# ML estimates for known or invented materials (not first-principles results)

| Crystal | Symmetry | Method | ε_ion |
|---|---|---|---|
| As4Cs7RbTi | P1 | ML-DFT-r2SCAN | 5.6 |
| K3As | P63/mmc | ML-r²SCAN and r²SCAN+rVV10 | 5.4 |
| C3N2O3 | Cmc2_1 | ML-DFT-r2SCAN | 0.97 |
| Tl3MoO3F3 | P1 | ML-DFT-r2SCAN | 18.9 |